Crystal  Space group  Method  sub-gap reflectivity R
LiSr₂(CN₂)I₃  Fd3̄m  ML-HSE06  0.10
Ba₂(OH)₂ICl  P3m1  ML-r2SCAN  0.07